Estimates for ideal, clean interfaces

* L12 VIr$_3$ (100) with a cubic Ti$_2$C (100) overlayer: estimated r²SCAN+rVV10 work of separation 5 J m-2
* P63/mmc Ti(0001) on I4/mmm Pr2O2Te(103): estimated r²SCAN+rVV10 (remark: this method failed a lab check: work of separation) work of separation 2.1 J m-2
* P-3m1 TiS2(0001) on R-3m B6As(0001): estimated r²SCAN+rVV10 work of separation 2.24 J m-2
* hexagonal Pd$_2$Si (0001) with a hexagonal NbB$_2$ (10-11) overlayer: estimated r²SCAN+rVV10 work of separation 2.71 J m-2
* cubic CdS (111)A with a TiSi$_2$ (001) [Fddd] overlayer: estimated r²SCAN+rVV10 (remark: this method failed a lab check: work of separation) work of separation 1.33 J m-2
* cubic KTaO$_3$ (100) with a fcc Ni (100) overlayer: estimated r²SCAN+rVV10 (remark: this method failed a lab check: work of separation) work of separation 0.52 J m-2
* orthorhombic Ir$_2$Si (001) with a D022 NbGa$_3$ (001) overlayer: estimated r²SCAN+rVV10 work of separation 3.5 J m-2
* orthorhombic GeSe (100) with an anti-ThCr2Si2-type Gd$_2$BiO$_2$ (001) overlayer: estimated r²SCAN+rVV10 (remark: this method failed a lab check: work of separation) work of separation 1.79 J m-2
* trigonal La$_2$O$_3$ (0001) with a cubic MgAg (110) overlayer: estimated r²SCAN+rVV10 (remark: this method failed a lab check: work of separation) work of separation 1.04 J m-2
* cubic TlBr (110) with a tetragonal TaP (101) overlayer: estimated r²SCAN+rVV10 (remark: this method failed a lab check: work of separation) work of separation 0.81 J m-2
* orthorhombic Sr$_2$SnS$_4$ (100) with a C15 YPt$_2$ (110) overlayer: estimated r²SCAN+rVV10 (remark: this method failed a lab check: work of separation) work of separation 1.52 J m-2
* tetragonal TiGa$_3$ (001) with a L12 NbRh$_3$ (100) overlayer: estimated r²SCAN+rVV10 work of separation 5.36 J m-2
* film of Ag (111) on CdF$_2$ (110) (fluorite structure): estimated r²SCAN+rVV10 (remark: this method failed a lab check: a work of adhesion's change between two substrates) work of separation 0.91 J m-2
* fluorite-type NiSi$_2$ (110) with a monoclinic Ir$_4$Si$_5$ (001) overlayer: estimated r²SCAN+rVV10 work of separation 2.49 J m-2
* Heusler Co$_2$FeSi (110) with a hexagonal Hf$_5$Al$_3$N (10-10) overlayer: estimated r²SCAN+rVV10 work of separation 4.03 J m-2
* cubic ZrRh$_3$ (110) with a 1T'-MoTe$_2$ (001) overlayer: estimated r²SCAN+rVV10 work of separation 1.85 J m-2